| crystal | space group | case | method | valence band maximum below the vacuum level [eV] |
|---|---|---|---|---|
| Zn(NO3)2 (zinc nitrate) | Pa-3 | (1 1 1) surface plane | ML-r²SCAN | 8.0 |